Estimates for ideal, clean interfaces

V (110) deposited on LaScO3 (010) (orthorhombic perovskite type)
functional: estimated r²SCAN+rVV10
remark: this method failed a lab check: a work of adhesion's change between two substrates
W_sep: 2.21 J/m2

Os (0001) deposited on Ti-terminated Ti2SnC (0001) (211 MAX type)
functional: estimated r²SCAN+rVV10
remark: this method has passed no lab check, and failed one on pairs that react
W_sep: 5.74 J/m2

film of orthorhombic HfSi2 (010) on B2 HoRh (110)
functional: estimated r²SCAN+rVV10
W_sep: 3.56 J/m2

Ag (001) deposited on Nb-terminated NbB2 (0001) (aluminium diboride type)
functional: estimated r²SCAN+rVV10
remark: this method has passed no lab check, and failed one on pairs that react
W_sep: 3.22 J/m2

Rh (001) deposited on SrF2 (110) (fluorite type)
functional: estimated r²SCAN+rVV10
remark: this method failed a lab check: a work of adhesion's change between two substrates
W_sep: 0.61 J/m2

film of fcc Pt (110) on hexagonal Ru2B3 (10-10)
functional: estimated r²SCAN+rVV10
W_sep: 4.49 J/m2

film of tetragonal BiOCl (001) on fluorite CaF2 (111)
functional: estimated r²SCAN+rVV10
W_sep: 0.2 J/m2

Li (110) deposited on Ti-terminated Ti3AlC2 (0001) (312 MAX type)
functional: estimated r²SCAN+rVV10
remark: this method has passed no lab check, and failed one on pairs that react
W_sep: 1.93 J/m2